ML estimates (not calculations):

Pd3ZnAlSc3Y2 (R-3m) by ML-r2SCAN → cohesive energy 4.47 eV/atom
yttrium iridium germanide Y3Ir2Ge6 (Immm) by ML-r2SCAN → cohesive energy 5.34 eV/atom
scandium hafnium nitride Sc3Hf4N8 (C2/m) by ML-r2SCAN → cohesive energy 7.05 eV/atom
ScCoSi4Ru2 (Cm) by ML-r2SCAN → cohesive energy 5.63 eV/atom